Crystal; Space group; Case; Functional; Remark; Result
Tc2O3F2; P-1, no. 2; O_i; ML-DD-RSH-CAM; further charges may be stable; acceptor ionization energy (0/-) 2.1 eV
Ca2ZnSbP; P4/mmm, no. 123; (110) surface; ML-r2SCAN; -; surface energy σ 0.5 J/m^2
SrCaAuBi; F-43m, no. 216; (110) surface; ML-r2SCAN+rVV10; -; surface energy σ 0.7 J/m^2
Y2NiPt3Ge4; P-4m2; -; ML-r2SCAN; -; plasma energy 4.7 eV